Predictions of a model fitted to DFT for real and hypothetical materials (not first-principles results)

We ran ML-r2SCAN on crystalline Ta₃Al on amorphous Al₂O₃, with 7 interfacial O atoms per nm² (remark: a learned potential made the glass; this method failed a lab check) and found that its effective work function is 3.91 eV.
We ran ML-r²SCAN+rVV10 with HSE06 band edges on Pnma LaInO₃(001) deposited on I-42d MgSiAs₂(101) and found that its VBM of LaInO₃ relative to MgSiAs₂ is -2.30 eV.
When Ni₈WSe₇O₃₂(1 1 -1) in C2 is calculated with ML-r2SCAN, the γ_surf is 0.51 J m-2.
When Amm2 BaTiO₃(010)/C2/m As₂Te₃(201) is calculated with ML-r²SCAN+rVV10 (remark: this method failed a lab check), the interfacial work of separation is 0.32 J m-2.
We ran ML-r2SCAN on Po₂Te₂AsS in Cmme and found that its formation energy per atom is 0.01 eV per atom.
When InSb₂Se₄Cl (2L) is calculated with ML-r²SCAN+rVV10 (remark: this method failed a lab check), the work of adhesion is 0.332 J m-2.
When In₀.₃₇₅Ga₀.₆₂₅As/In₀.₆₂₅Al₀.₁₂₅Ga₀.₂₅As, strained to AlAs₀.₅Sb₀.₅ (001) is calculated with ML-HSE06 + SOC (remark: this method failed a lab check), the CBM of In₀.₆₂₅Al₀.₁₂₅Ga₀.₂₅As relative to In₀.₃₇₅Ga₀.₆₂₅As is 0.06 eV.
We ran ML-r²SCAN+rVV10 on amorphous Sn63Zn22Sb15 oxide (remark: a learned potential made the glass) and found that its formation energy relative to the pure elements is -1.69 eV per atom.
We ran ML-r²SCANh on Li2HgSiTe4 in I-4 and found that its low-frequency dielectric constant is 10.2.
We ran ML-r2SCAN on Li₄P₂O₇ in P2₁/c and found that its average linear thermal expansion coefficient at 300 K is 14.1 ppm/°C.
When Sr₁₉ZnAu₂N₅ in P2/m is calculated with ML-r2SCAN, the plasma frequency is 1.59 eV.
When Ga2Sn2SbWO12 in Imm2 is calculated with ML-r2SCAN (remark: without LO-TO splitting), the ω_max(Γ) is 812 cm⁻¹.
We ran ML-r2SCAN on Co₃NiGe₆ in P-4c2 and found that its formation energy per atom is -0.05 eV per atom.
When the Ru(10-10)/single-layer WSSe (Se side down) contact is calculated with ML-r²SCAN+rVV10, the ideal work of separation (unrelaxed) is 1.32 J m-2.
When VTaMn4 in F-43m is calculated with ML-r2SCAN, the bulk modulus K is 105 GPa.
We ran ML-r2SCAN on RbNa3S2 in C2/m and found that its m_h is 3.00 mₑ.